Surrogate-model predictions

When the Co2MnSn(110) (Fm-3m)/Zn2SnO4(010) (Imma) [spinel (110)] interface is calculated with ML-r2SCAN+rVV10 (remark: this method failed a lab check: work of separation), the work of separation is 2.8 J/m².
We ran ML-r2SCAN+rVV10 on the Cu3Sn(021) (Pmmn)/Ag(110) (Fm-3m) interface and found that its work of separation is 2 J/m².
We ran ML-r2SCAN+rVV10 on the RbN3(001) (I4/mcm)/C(110) (Fd-3m) interface and found that its work of separation is 1.1 J/m².
When the YbSi2(10-11) (P6/mmm)/TiAlN2(110) (P4/mmm) [rock salt (100)] interface is calculated with ML-r2SCAN+rVV10, the work of separation is 1.1 J/m².
When the PbBrF(001) (P4/nmm)/LaCuO2(01-12) (R-3m) interface is calculated with ML-r2SCAN+rVV10, the work of separation is 0.3 J/m².
When the W(110) (Im-3m)/TiSe(10-10) (P63/mmc) interface is calculated with ML-r2SCAN+rVV10, the work of separation is 2.8 J/m².
When the Cu(100) (Fm-3m)/Ir(111) (Fm-3m) interface is calculated with ML-r2SCAN+rVV10, the work of separation is 4.2 J/m².
We ran ML-r2SCAN+rVV10 on the Mo5Si3(101) (I4/mcm)/NaBiO3(0001) (R-3) interface (remark: this method failed a lab check: work of separation) and found that its work of separation is 4.9 J/m².